{"compound": "tetragonal Hf3CaPt2Zn2Mg", "space_group": "P-42m, tetragonal", "method": "ML-DFT-r2SCAN", "electrical resistivity times electron mean free path (ρ·λ) for transport along the best axis [×10⁻¹⁶ Ω m²]": 14.8}